## a-Al2O3 covered by crystalline Au3W
ML-r²SCAN results
remark: a learned potential made the glass
unrelaxed W_ad: 1.17 J/m²

## Ba3Sr on amorphous HfO2
ML-r²SCAN results
remark: a learned potential made the glass
unrelaxed W_ad: 2.44 J/m²